Estimated by a model fitted to DFT

Formula, Symmetry, System, Theory, Remark, Result
α-quartz O2Si, P3221, nearest-neighbor Fe_i–Na_Si pair, ML-estimated HSE06, -, Eb for Fermi energy at the valence band edge (isolated defects minus complex) 0.68 eV
monoclinic HfO2, -, "As_i migration, +5 charge state", ML-predicted HSE06, -, migration barrier 2.95 eV
4H-CSi, -, "Co_i migration, neutral", ML-r2SCAN, -, migration barrier 1.44 eV
β-Ga2O3, C2/m, Ti on Ga's site next to interstitial Ga, estimated HSE06, shallow levels aren't counted, (3+/+) thermodynamic transition level below the conduction band edge 0.55 eV
monoclinic O2Zr, P21/c, nearest-neighbor Cu_i–Sc_Zr pair, estimated HSE06, shallow levels aren't counted, (2+/+) thermodynamic transition level above the valence band edge 0.68 eV
sapphire (Al2O3), -, nearest-neighbor Ca_Al–Be_Al pair, ML-predicted HSE06, -, Eb for Be_Al^0 + Ca_Al^0 ⇌ (Be_Al–Ca_Al)^0 (isolated defects minus complex) 1.14 eV
bixbyite In2O3, -, vanadium interstitial complexed with the Fe interstitial, ML-predicted HSE06, -, Eb for Fermi energy at mid-gap (isolated defects minus complex) -1.39 eV